ML-r²SCAN gives Pd8Zn2Ta (space group C2/m) a formation energy E_f calculated with spin–orbit coupling (SOC) of -0.4 eV/atom. ML-r²SCAN predicts that amorphous P0.62B0.2Fe0.13Ni0.05 (remark: a learned potential made the glass) has a mean nearest-neighbour bond distance of 2.26 Å.